Source of all values: a machine-learned model estimating the named method's output, not calculations or measurements. Some random noise has been added.

Checked the ML-estimated HSE cumulative binding energy for a vacancy whose nearest neighbours include one Bi and three Sb in diamond cubic Si (Fd-3m) (remark: all defects neutral) and got 6.19 eV.
The binding energy of the complex (positive = bound) for neutral pair from neutral constituents that ML-estimated HSE assigns to the Mn–W complex (Mn_Si–W_i) in sinoite (Si2N2O) is 5.91 eV.
The entry for the Te_Ge substitutional defect at an interface site in the Pb/Ge(100) stack (remark: an idealized interface) records the ML-estimated r²SCAN segregation energy (dopant energy at the best interface site minus that inside the semiconductor) as about -2.73 eV.
The binding energy (positive if they attract) (between neutral defects) obtained with ML-estimated HSE for a Zr–Na defect pair (Zr$_\text{i}$–Na$_\text{Ge}$) in zinc-blende Si$_{0.5}$Ge$_{0.5}$ (F-43m, ordered alloy phase) is about 2.9 eV.
For the (Y_Ge–B_Ge) defect complex in zinc blende Si0.5Ge0.5 (F-43m, ordered alloy phase), ML-estimated HSE gives the pair binding energy for neutral pair from neutral constituents (energy released on pairing) as about 0.8 eV.
Method: ML-estimated HSE; property: binding energy (positive if they attract) (between neutral defects); structure: the Hf-Bi pair (Hf_In–Bi_O) in cubic diindium trioxide; value: 0.0 eV.
The ML-estimated r²SCAN+rVV10 result for the relaxed interfacial work of separation of the Zn(0001)/Ti-terminated Ti5Si3(10-11) (Mn5Si3 type) stack with carbon at 4.1 atoms per nm² between the layers (remark: this method has passed no lab check, and failed one on pairs that react) is 1.8 J/m².
The ML-estimated r²SCAN result for the film-substrate work of separation (including relaxation, with the impurity remaining on the surface where it is more stable) of Zn(0001) deposited over 1.4e15 atoms/cm² of nitrogen on Ti-terminated Ti5Si3(10-11) (Mn5Si3 type) (remark: not checked against measurements) is 0.29 J/m².
Note on a defect pair of a niobium atom occupying a germanium lattice site and an aluminum atom occupying a silicon lattice site in zincblende SiGe (chemically ordered alloy): binding energy (neutral defects, energy cost of separating the pair) with ML-estimated HSE is 0.7 eV.
For a system consisting of a pair made of a substitutional Ta impurity and a substitutional Sn impurity in diamond cubic elemental silicon (Fd3̄m), the ML-estimated HSE pairing energy (neutral defects, isolated defects minus complex) is about 0.64 eV.
When Cd on Si's site next to Sc on Hf's site in HfSiO4 (I41/amd) is treated with ML-estimated HSE, the binding energy (positive if they attract) (between neutral defects) is -0.1 eV.
Going by ML-estimated r²SCAN, the relaxed adhesion energy (work per area to split the interface, minimized over which surface keeps the impurity) for the Sb(0001)-on-TaN-terminated Ta2N(-12-11) (ε-Fe2N type) interface carrying 2.9 phosphorus atoms per square nanometre (remark: not checked against measurements) should be 0.8 J/m².
Result for the Pd(111)-on-Y2SiO5(001) (X2 oxyorthosilicate type) interface carrying nitrogen impurities at 1.1e15 cm⁻² (remark: not checked against measurements), ML-estimated r²SCAN level, relaxed separation work: about 0.0 J/m².
Going by ML-estimated r²SCAN+rVV10, the relaxed work of separation (impurity left on the energetically preferred surface) for CuAu(101) on TaSi2(11-21) (C40 type) with fluorine at a dose of 9.6e14 cm^-2 between them (remark: this method has passed no lab check, and failed one on pairs that react) should be about 0.4 J/m².
The binding energy of the complex (neutral pair from neutral constituents, positive if bound) obtained with ML-estimated HSE for the (Cr_{i} + Co_{i}) complex in AlN is about 1.44 eV.
Result for the Ag(001)/Ta-terminated Ta2AlC(0001) (211 MAX type) interface after the addition of 10.2 atoms/nm² of chlorine (remark: this method has passed no lab check, and failed one on pairs that react), ML-estimated r²SCAN+rVV10 level, relaxed work of separation (impurity left on the energetically preferred surface): 0.42 J/m².
With ML-estimated HSE, the incremental binding energy (separate cluster and interstitial minus the combined complex, all neutral) for a dopant-vacancy complex of composition Mg4V in diamond cubic Si (Fd-3m) after capturing the F_i defect is 4.9 eV.
In the case of the interface between Ta(110) and Nb2O5(111) (B-type pentoxide type) containing carbon at 11.9 atoms per nm² (remark: this method failed a lab check: a work of adhesion's change between two substrates), the work of separation after relaxation from ML-estimated r²SCAN+rVV10 is about 0.6 J/m².
